Estimates from a network trained on simulations for known or invented materials.

1. monolayer PdS2 on MoSi2(110): ML-r2SCAN+rVV10 with HSE06 band edges (remark: this method failed a lab check) electron Schottky barrier 0.7 eV
2. 1L-Bi2Se3 contacted by Bi (0001): ML-r2SCAN+rVV10 with HSE06 band edges (remark: this method failed a lab check) electron Schottky barrier -0.8 eV
3. 1L-arsenene contacted by Ru (10-11): ML-r2SCAN+rVV10 with HSE06 band edges (remark: this method failed a lab check) electron Schottky barrier 0.9 eV
4. monolayer MoTe2 on AuAl2(111): ML-r2SCAN+rVV10 with HSE06 band edges (remark: this method failed a lab check) electron Schottky barrier 0.5 eV
5. 1L-α-In2Se3 (octahedral In down) contacted by Co (0001): ML-r2SCAN+rVV10 with HSE06 band edges (remark: this method failed a lab check) electron Schottky barrier -0.3 eV
6. 1L-α-In2Se3 (tetrahedral In down) contacted by Co (10-10): ML-r2SCAN+rVV10 with HSE06 band edges (remark: this method failed a lab check) electron Schottky barrier 0.2 eV
7. 1L-WSe2 contacted by NbSe2: ML-r2SCAN+rVV10 with HSE06 band edges (remark: this method failed a lab check) electron Schottky barrier 1.8 eV
8. 1L-InSe contacted by Zn (0001): ML-r2SCAN+rVV10 with HSE06 band edges (remark: this method failed a lab check) electron Schottky barrier 0.2 eV
9. 1L-SnO contacted by HfTe2: ML-r2SCAN+rVV10 with HSE06 band edges (remark: this method failed a lab check) electron Schottky barrier 2.6 eV
10. 1L-SnS2 contacted by Sc (10-10): ML-r2SCAN+rVV10 with HSE06 band edges (remark: this method failed a lab check) electron Schottky barrier 0.7 eV
11. 1L-ZrSe2 contacted by IrTe2: ML-r2SCAN+rVV10 with HSE06 band edges (remark: this method failed a lab check) electron Schottky barrier 0.3 eV
12. monolayer WSi2N4 on Ti2CCl2: ML-r2SCAN+rVV10 with HSE06 band edges (remark: this method failed a lab check) electron Schottky barrier 2.0 eV
13. monolayer Bi2Se3 on NiAl(110): ML-r2SCAN+rVV10 with HSE06 band edges (remark: this method failed a lab check) electron Schottky barrier -0.7 eV
14. 1L-WSSe (S side down) contacted by Au (110): ML-r2SCAN+rVV10 with HSE06 band edges (remark: this method failed a lab check) electron Schottky barrier 0.5 eV
15. 1L-HfSe2 contacted by ZrC (100): ML-r2SCAN+rVV10 with HSE06 band edges (remark: this method failed a lab check) electron Schottky barrier 0.2 eV
16. 1L-SnS contacted by TiTe2: ML-r2SCAN+rVV10 with HSE06 band edges (remark: this method failed a lab check) electron Schottky barrier 1.7 eV
17. 1L-α-In2Se3 (octahedral In down) contacted by Rh (110): ML-r2SCAN+rVV10 with HSE06 band edges (remark: this method failed a lab check) electron Schottky barrier -0.2 eV
18. 1L-SnSe contacted by AuAl2 (111): ML-r2SCAN+rVV10 with HSE06 band edges (remark: this method failed a lab check) electron Schottky barrier 0.7 eV
19. 1L-WSe2 contacted by ZrSiS: ML-r2SCAN+rVV10 with HSE06 band edges (remark: this method failed a lab check) electron Schottky barrier 1.4 eV
20. 1L-MoSSe (S side down) contacted by CoSi2 (111): ML-r2SCAN+rVV10 with HSE06 band edges (remark: this method failed a lab check) electron Schottky barrier 0.8 eV
21. monolayer α-In2Se3 (octahedral In down) on Sn(101): ML-r2SCAN+rVV10 with HSE06 band edges (remark: this method failed a lab check) electron Schottky barrier -0.5 eV
22. 1L-Sb2Te3 contacted by Zn (10-10): ML-r2SCAN+rVV10 with HSE06 band edges (remark: this method failed a lab check) electron Schottky barrier -0.1 eV
23. 1L-SnS contacted by Cu (111): ML-r2SCAN+rVV10 with HSE06 band edges (remark: this method failed a lab check) electron Schottky barrier 0.9 eV
24. monolayer ZrS3 on ZrN(100): ML-r2SCAN+rVV10 with HSE06 band edges (remark: this method failed a lab check) electron Schottky barrier 0.2 eV